Estimates, from a fitted model

# ML-estimated E_g [eV]; ML-estimated melting point [K]; ML-estimated formation energy [eV/atom]; ML-estimated thermal conductivity [W/(m K)]
CsCeCuS₃, 1.61, 1314, -1.63, 1.15
NdZn₃P₃, 0.50, 1488, -0.74, 3.24
La₀.₂Ce₀.₈O₂, 3.18, 2696, -3.78, 7.1
PdNi₀.₉₅Co₀.₀₅O₂, 1.52, 1638, -0.99, 16.9
AlSb₀.₉₅C₀.₀₅, 1.39, 1220, -0.22, 22.1
Cs3.8Li0.2HgHSe4O0.5, 1.72, 746, -0.97, 0.339
Sr₀.₉₆Ba₀.₀₄O, 5.53, 2592, -3.05, 5.2
CaIn₂SiO₆, 4.42, 1969, -2.61, 4.06
Cs3MnPb6Cl17, 3.72, 746, -1.52, 0.370
BaZn₃Hg₂Te₆, 1.19, 1141, -0.63, 0.409
InLa₀.₉₉Ce₀.₀₁O₃, 4.08, 2214, -2.86, 3.97
NiO0.5F0.5, 3.27, 1626, -1.41, 19.9
BaZr₀.₉Fe₀.₁O₃, 3.04, 2471, -3.53, 4.18
Rb₂AgRhF₆ [Fm3̄m], 3.17, 1087, -2.24, 0.93
Yb(SiSe₂)₂, 1.60, 1226, -1.02, 1.63
CsTi₀.₆Mo₁.₄O₆ [Fd3̄m], 3.14, 1256, -2.35, 1.29
CsBaB₅O₉, 4.69, 1120, -2.77, 2.46
TiCo0.08Ni0.92O3, 2.44, 1863, -2.48, 4.58
ScTmP2O8, 6.94, 1869, -3.33, 7.4
Ge₀.₉Sn₀.₁S, 1.51, 817, -0.35, 1.07
EuLa2BeO5, 2.66, 2088, -3.52, 2.33
DyVCuO₅, 2.12, 1738, -2.59, 3.02
HoPdO₃, 1.33, 1820, -2.31, 4.70
Cs2Ag2GeS4, 2.98, 1048, -0.83, 0.475